| compound | symmetry | functional | remark | result |
|---|---|---|---|---|
| B4Ge3O12 | No. 220 | ML-r2SCAN | - | static dielectric constant 4.52 |
| Al(111) contact to monolayer Bi2Se3 | - | ML-r2SCAN+rVV10 | - | unrelaxed work of separation 0.49 J/m² |
| NaBiTe2 | Fd-3m | ML-r2SCANh | - | electronic permittivity 11.3 |
| Mg5SiSb2 | No. 119 | ML-QSGW | - | estimated band gap 1.34 eV |
| a-SiO2-MgO-La2O3 (molar ratio 54.5:38.5:7) | - | ML-r2SCAN | a learned potential made the glass | estimated gap with tail states 4.36 eV |
| Sr7Bi8O24 | I-4 | ML-r2SCAN | - | estimated band gap 0.00 eV |
| BiAl0.75Ga0.25O3/NaTaO3 on AgTaO3(001) | - | an ML model of a dielectric-dependent hybrid with spin–orbit coupling | this method failed a lab check | electron barrier from the first layer into the second 0.57 eV |
| a-Nb2O5-ZrO2 (molar ratio 62.6:37.4) | - | ML-r2SCAN+rVV10 | a learned potential made the glass | formation energy -3.01 eV/atom |